Rough figures, taken from calculations and perturbed at random.

Estimated segregation energy from bulk GaN for Bi in place of N at the interface of AlN on GaN(0001) (2.85×10¹⁴ per cm²) (approximate hybrid DFT (HSE06)): 0.0 eV.
For the dopant segregation energy (interface minus Ge bulk) for C_Ge or C_Si at the Ge/Si(111) interface (2D concentration of 1.95×10¹⁴ atoms per cm²), the approximate DFT (r2SCAN) value is -0.24 eV.
Approximate DFT (r2SCAN) segregation energy from bulk Si0.5Ge0.5 for Ga in place of Ge or Si at the interface of Si0.5Ge0.5 on Ge(001) (1.55×10¹⁴ per cm²) (remark: the alloy is an ordered stand-in): about -0.2 eV.
With approximate DFT (r2SCAN), the dopant segregation energy (interface minus Ge bulk) for Te in place of Ge or Si at the interface of Ge on Si(001) (1.69×10¹⁴ per cm²) is about -0.09 eV.
Density functional theory with approximate DFT (r2SCAN) puts the dopant segregation energy (interface minus Ge bulk) for Br as an interstitial at the interface of GaAs on Ge(110) (1.46×10¹⁴ per cm²) (remark: another sort of site lies lower) at -0.39 eV.
At the approximate DFT (r2SCAN) level, the segregation energy from bulk AlN for H_i at the AlN/GaN(0001) heterointerface (2D concentration of 2.85×10¹⁴ atoms per cm²) is -0.05 eV.
The value we adopt for the approximate DFT (r2SCAN) dopant segregation energy (interface minus Ge bulk) of In_Ge or In_Si at the Ge/Si(110) interface (2D concentration of 0.8×10¹⁴ atoms per cm²) is 0.03 eV.
Q: What is the approximate DFT (r2SCAN) segregation energy from bulk In0.25Ga0.75As for Sn in place of Ga or In at the interface of In0.25Ga0.75As on GaAs(001) (1.56×10¹⁴ per cm²)? A: 0.11 eV.
Based on approximate DFT (r2SCAN), the segregation energy from bulk Al0.25Ga0.75As for substitutional Zn on the Al or Ga site at the Al0.25Ga0.75As/GaAs(001) heterointerface (2D concentration of 0.78×10¹⁴ atoms per cm²) is estimated at about -0.09 eV.
In the approximate DFT (r2SCAN) description of the Si/Si0.75Ge0.25(001) heterostructure with N replacing an interfacial Ge or Si atom (2D concentration of 1.66×10¹⁴ atoms per cm²) (remark: another sort of site lies lower; the alloy is an ordered stand-in; a nearly equal site gives another shift), the dopant segregation energy (interface minus Si bulk) is -0.1 eV.
Question: For substitutional Te on Ge or Si sites at the Si0.5Ge0.5/Ge(001) interface (2D concentration of 1.55×10¹⁴ atoms per cm²) (remark: the alloy is an ordered stand-in), what is the dopant segregation energy (interface minus Ge bulk) in approximate DFT (r2SCAN)? Answer: about -0.22 eV.
The approximate DFT (r2SCAN) prediction for the segregation energy from bulk Si0.25Ge0.75 of Al_Ge or Al_Si at the Ge/Si0.25Ge0.75(001) heterointerface (2D concentration of 1.59×10¹⁴ atoms per cm²) (remark: the alloy is an ordered stand-in) is -0.12 eV.
